Estimates, from a fitted model

Recall that the ML-estimated enthalpy of formation of Ru0.78Co0.22O2 is -1.09 eV/atom.

Working with SbTeFe? Remember its ML-estimated E_g is 0.77 eV.

A: Eu6Ni6Tl17 (I-43m) has an ML-estimated lattice parameter a of 7.00 Å.

Chapter 3 focuses on Li2Eu, with an ML-estimated energy of formation of 0.10 eV/atom.